According to ML-r2SCAN+rVV10, I4/mmm Rb2CaH4(001) on Fm-3m MgS(100) (remark: this method failed a lab check) has a work of separation of 0.4 J/m².

At the ML-r2SCAN+rVV10 level, Dy(0001) on a Zn$_{2}$SnO$_{4}$(001) [spinel (100)] substrate, coincidence cell 2 (remark: this method failed a lab check) shows a work of separation of 4.1 J/m².

At the ML-r2SCAN+rVV10 level, cubic C(110) on a RbLaO$_{2}$(0001) substrate (remark: this method failed a lab check) shows a work of separation of 0.5 J/m².

According to ML-r2SCAN+rVV10, IrP$_{3}$(100) on a BaHfN$_{2}$(001) substrate (remark: this method failed a lab check) has a work of separation of 1.2 J/m².

At the ML-r2SCAN+rVV10 level, ScAs(100) on a VIr$_{3}$(111) substrate (remark: this method failed a lab check) shows a work of separation of 3.0 J/m².

At the ML-r2SCAN+rVV10 level, I4/m Zr5Te4(110) on I-42d MgSiAs2(101) (remark: this method failed a lab check) shows a work of separation of 0.9 J/m².

According to ML-r2SCAN+rVV10, TiSi$_{2}$(021) [Cmcm] on a ZrS$_{3}$(001) substrate (remark: this method failed a lab check) has a work of separation of 0.6 J/m².

At the ML-r2SCAN+rVV10 level, HfB$_{2}$(11$\bar{2}$0) on a Ta$_{3}$N$_{5}$(001) substrate (remark: this method failed a lab check) shows a work of separation of 3.4 J/m².

According to ML-r2SCAN+rVV10, AuSn$_{4}$(110) on a rhombohedral CuAlO$_{2}$(01$\bar{1}$2) substrate (remark: this method failed a lab check) has a work of separation of 0.6 J/m².

At the ML-r2SCAN+rVV10 level, TaSi$_{2}$(0001) on a Lu$_{2}$O$_{3}$(110) substrate (remark: this method failed a lab check) shows a work of separation of 1.6 J/m².

According to ML-r2SCAN+rVV10, P63/mmc Ru(0001) on P63/mmc WSe2(0001) (remark: this method failed a lab check) has a work of separation of 1.3 J/m².

According to ML-r2SCAN+rVV10, Cr$_{2}$AlC(0001) on a BaAgP(10$\bar{1}$0) substrate (remark: this method failed a lab check) has a work of separation of 2.4 J/m².

According to ML-r2SCAN+rVV10, P63mc CdS(10-10) on P63/mmc MoS2(0001) (remark: this method failed a lab check) has a work of separation of 0.3 J/m².

According to ML-r2SCAN+rVV10, Pnma Ru2Si(010) on Fd-3m MgCu2(100) (remark: this method failed a lab check) has a work of separation of 3.4 J/m².

At the ML-r2SCAN+rVV10 level, Pm-3n Mo3Ge(110) on P6/mmm FeSn(0001) (remark: this method failed a lab check) shows a work of separation of 4.4 J/m².

According to ML-r2SCAN+rVV10, ZnAl$_{2}$O$_{4}$(100) on a GaSb(100) substrate, coincidence cell 2 (remark: this method failed a lab check) has a work of separation of 1.7 J/m².

According to ML-r2SCAN+rVV10, I-4 Ni3P(100) on P63/mmc Pt2Si3(0001) (remark: this method failed a lab check) has a work of separation of 3.1 J/m².

At the ML-r2SCAN+rVV10 level, hexagonal NbN(10$\bar{1}$0) on a Ni$_{2}$Si(001) substrate, coincidence cell 4 (remark: this method failed a lab check) shows a work of separation of 2.6 J/m².

According to ML-r2SCAN+rVV10, In(101) on a Pd$_{2}$B(110) substrate (remark: this method failed a lab check) has a work of separation of 2.2 J/m².

At the ML-r2SCAN+rVV10 level, ScAs(100) on an AlInAs$_{2}$(100) [zincblende (110)] substrate (remark: this method failed a lab check) shows a work of separation of 0.8 J/m².

According to ML-r2SCAN+rVV10, I4/mcm Ni2B(101) on Fm-3m Rh(100), fit 2 (remark: this method failed a lab check) has a work of separation of 4.8 J/m².

At the ML-r2SCAN+rVV10 level, SiTe$_{2}$(0001) on a Cu$_{2}$CdSnTe$_{4}$(001) substrate (remark: this method failed a lab check) shows a work of separation of 0.3 J/m².

According to ML-r2SCAN+rVV10, Rh(110) on a CuCl(110) substrate (remark: this method failed a lab check) has a work of separation of 2.1 J/m².

According to ML-r2SCAN+rVV10, TaB(010) on a tetragonal HfO$_{2}$(001) substrate, coincidence cell 2 (remark: this method failed a lab check) has a work of separation of 2.8 J/m².